# ML estimates for materials that may not exist

[ML-r2SCAN+rVV10] ordered GeTe0.5Se0.5 (P63mc, hexagonal): Tr(κL)/3 of the isotopically pure material at 300 K (BTE, r2SCAN functional) = 3.0 W m⁻¹ K⁻¹
[ML-r2SCAN] Pt2Ga3/AlGaSb2(001) interface: specific interfacial energy = 0.5 J m⁻²
[ML-r2SCAN] Zn3AuBa (I4mm, tetragonal), (110) surface: E_surf = 0.7 J m⁻²
[ML-r2SCAN+U] Lu2W4O15 (P-1): G = 36 GPa
[ML-HSE06 + spin-orbit coupling] In0.625Al0.375As0.25P0.75/Al0.75In0.25P heterojunction, pseudomorphic on GaAs(001) (remark: this method failed a lab check): VBM of In0.625Al0.375As0.25P0.75 relative to In0.25Al0.75P = 0.4 eV
[ML-r2SCAN with HSE06 band edges] boron arsenate (P3121, trigonal), Zn dopant on an O site (remark: further charges may be stable): E(+/0) - E_VBM = 3.3 eV
[ML-r2SCAN+rVV10 with HSE06 band edges] ordered AgIn0.5Ga0.5Te2 (I-4, tetragonal), Si dopant on a Ga site (remark: further charges may be stable): E(+/0) - E_VBM = 1.1 eV
[ML-r2SCAN+rVV10] R-3m NaHoS2(10-14) with an Ia-3 yttrium oxide (110) overlayer (remark: this method failed a lab check): W_sep = 1.2 J m⁻²
[ML-r2SCAN] Co5B2F (I4/mcm, tetragonal), interchange of one B atom and one Co atom, charge: 0: formation energy of a close antisite pair = 2.6 eV
[ML-r2SCAN] In4O5At2 (P21, monoclinic): conduction-band effective mass = 0.15 m0
[ML-HSE06] Ba4BiONi (Cmcm, orthorhombic): predicted band gap Eg = 0.0 eV
[ML-HSE06 + spin-orbit coupling] In0.1875Ga0.8125As0.625P0.125Sb0.25/Al0.0625Ga0.9375As0.4375Sb0.5625 heterojunction, pseudomorphic on In0.125Ga0.875As(001) (remark: this method failed a lab check): VBM of In0.1875Ga0.8125As0.625P0.125Sb0.25 relative to Al0.0625Ga0.9375As0.4375Sb0.5625 = -0.3 eV
[ML-r2SCAN] Ba2Ga7Al (P-4m2): G = 36 GPa
[ML-r2SCAN] Si–La–Al–O glass (22.7 at.% Si, 6.7 at.% La, 6 at.% Al and 64.5 at.% O) (remark: a learned potential made the glass): energy of formation = -3.1 eV atom⁻¹
[ML-HSE06 + spin-orbit coupling] In0.3125Ga0.6875As0.5P0.5/aluminum phosphide heterojunction, pseudomorphic on GaAs(001) (remark: this method failed a lab check): CBM of AlP relative to In0.3125Ga0.6875As0.5P0.5 = -0.3 eV
[ML-r2SCAN] osmium/CdZnTe2(001) interface: specific interfacial energy = 2.1 J m⁻²
[ML-r2SCAN+rVV10 with HSE06 band edges] barium ditelluride (I4/mcm, tetragonal), N dopant on a Te site, under the most favorable growth conditions for the defect (remark: further charges may be stable): midgap formation energy = 4.1 eV
[ML-r2SCAN] Ni4B3/aluminum arsenide (110) interface: specific interfacial energy = 1.3 J m⁻²
[ML-r2SCAN] Rb2WO2F4 (Cm): predicted band gap Eg = 4.6 eV
[ML-r2SCAN] polar orthorhombic zirconium(IV) oxide, (210) surface: E_surf = 1.5 J m⁻²
[ML-r2SCAN] PdAgBaF6 (P1, triclinic): ΔEf = -2.3 eV atom⁻¹
[ML-r2SCAN] ErMgPd (P-62m), (10-10) surface: work function = 3.2 eV
[an ML model of the study of adsorption in HSE06 (starting from r2SCAN's structures)] Ru3Sn (Cmcm), (101) surface: HSE06-calculated hydrogen adsorption energy ΔE_H = -0.8 eV
[ML-r2SCAN] Ti5Fe3Te4Pd18Pt3 (Amm2): predicted band gap Eg = 0.0 eV
[ML-r2SCAN+U] MgFeO2 (Pmmn): ΔEf = -2.2 eV atom⁻¹
[ML-r2SCAN] MoGe (P213, cubic): αV/3 at 300 K = 9 10⁻⁶/K
[ML-evGW0] Bi2Ti9Mg3La2Li6O30 (P63mc, hexagonal): predicted band gap Eg = 4.5 eV
[ML-r2SCAN+rVV10] La8ScMn4Pd2 (Cm): ΔEf = -0.1 eV atom⁻¹
[ML-PBEsol] platinum digermanide (I4/mcm, tetragonal): bulk resistivity at room temperature = 27 uOhm cm
[ML-r2SCAN] InRu2Sc8 (Imm2, orthorhombic): ΔEf = -0.4 eV atom⁻¹
[ML-r2SCAN] ZnNiGe (I4/mmm, tetragonal): G = 48 GPa
[ML-r2SCAN] GeC glass (atomic ratio Ge:C = 79:21, ρ = 2.435 g/cm³) (remark: a learned potential made the glass): static dielectric constant = 22